A fitted model's guesses for materials that may not exist.

Y$_{2}$C$_{3}$(110) [I$\bar{4}$3d] on BaMg$_{2}$As$_{2}$(0001) [P$\bar{3}$m1] by ML-r²SCAN+rVV10 with HSE06 band edges (remark: this method failed a lab check) → Schottky barrier to the conduction band 0.30 eV
WB$_{2}$(10$\bar{1}$2) [P6$_{3}$/mmc] on AgSbF$_{6}$(100) [Ia$\bar{3}$] by ML-r²SCAN+rVV10 with HSE06 band edges (remark: this method failed a lab check) → Schottky barrier to the conduction band 0.51 eV
RuAl(100) [Pm$\bar{3}$m] on ZnSiP$_{2}$(110) [I$\bar{4}$2d] by ML-r²SCAN+rVV10 with HSE06 band edges (remark: this method failed a lab check) → Schottky barrier to the conduction band 1.01 eV
Ru(0001) [P6$_{3}$/mmc] on Mg$_{2}$Ge(111) [Fm$\bar{3}$m] by ML-r²SCAN+rVV10 with HSE06 band edges (remark: this method failed a lab check) → Schottky barrier to the conduction band -0.17 eV
TiAl$_{3}$(112) [I4/mmm] on HfO$_{2}$(10$\bar{1}$) [P2$_{1}$/c] by ML-r²SCAN+rVV10 with HSE06 band edges (remark: this method failed a lab check) → Schottky barrier to the conduction band 1.63 eV
MnIr(110) [P4/mmm] on BN(110) [F$\bar{4}$3m] by ML-r²SCAN+rVV10 with HSE06 band edges (remark: this method failed a lab check) → Schottky barrier to the conduction band 3.27 eV
Co$_{2}$FeGa(111) [Fm$\bar{3}$m] on MgF$_{2}$(100) [P4$_{2}$/mnm] by ML-r²SCAN+rVV10 with HSE06 band edges (remark: this method failed a lab check) → Schottky barrier to the conduction band 2.38 eV
Pbcn W2C(010) on F-43m GaSb(111)B, fit 3 by ML-r²SCAN+rVV10 with HSE06 band edges (remark: this method failed a lab check) → Schottky barrier to the conduction band 0.60 eV